ML estimates for known or invented materials:

compound, symmetry, theory, G [GPa]
Ag3RhGeSi3, P2_1, ML-r2SCAN, 41.2
BaPd6Ga4 intermetallic, P-6m2, ML-r2SCAN, 40.5
Ba2Ir2Ga2W intermetallic, C2/m, ML-r2SCAN, 23.2
Mo6W intermetallic, P-31m, ML-r2SCAN, 130
LuSc2MoRu4 intermetallic, Pmm2, ML-r2SCAN, 79
cesium zinc zirconium sulfide Cs2ZnZrS4, I-4, ML-r2SCAN, 9.7
Ir2MnP2, I4/mmm, ML-r2SCAN, 80
iron scandium ruthenium telluride FeSc2RuTe6, Pmn2_1, ML-r2SCAN+rVV10, 22.2